Surrogate-model predictions

{"compound": "HfPdSn(110) [F4̄3m]/GeSe(100) [Pnma] interface", "method": "ML-estimated r2SCAN+rVV10", "work of separation [J/m²]": 1.29}
{"compound": "NbP(001) [I4₁md]/Pt(100) [Fm3̄m] interface", "method": "ML-estimated r2SCAN+rVV10", "work of separation [J/m²]": 5.46}